Estimated by a model fitted to DFT

the Fm-3m Au(110)/Pbam Ca2SnO4(010) interface was studied in surrogate r2SCAN+rVV10 (remark: this method failed a lab check: work of separation), where its work of separation equals 1.29 J/m2. Sr(001) on Mg-ended MgB2(0001) (aluminium diboride structure) was studied in surrogate r2SCAN+rVV10 (remark: this method has passed no lab check, and failed one on pairs that react), where its work of separation equals 0.99 J/m2. the R-3m KPrS2(10-14)/Fm-3m GeTe(110) interface was studied in surrogate r2SCAN+rVV10, where its work of separation equals 0.46 J/m2. Within surrogate r2SCAN+rVV10, the P-3m1 Nd2O2S(0001)/Pmn21 Ag3AsS4(010) interface is found to have a work of separation of 0.63 J/m2. Within surrogate r2SCAN+rVV10, the I4/mcm Zr2Ni(110)/P63/mmc Zn(0001) interface is found to have a work of separation of 3.15 J/m2. Within surrogate r2SCAN+rVV10, the interface between Ce(111) and Sr-terminated SrHfO3(010) (orthorhombic perovskite structure) (remark: this method failed a lab check: a work of adhesion's change between two substrates) is found to have a work of separation of 1.32 J/m2. Within surrogate r2SCAN+rVV10, NiAl(110) on TiSi2(001) (C54 structure) (remark: this method has passed no lab check, and failed one on pairs that react) is found to have a work of separation of 3.17 J/m2. Within surrogate r2SCAN+rVV10, the Fm-3m NdSe(100)/F-43m ZnSe(100) interface (remark: this method failed a lab check: work of separation) is found to have a work of separation of 0.94 J/m2.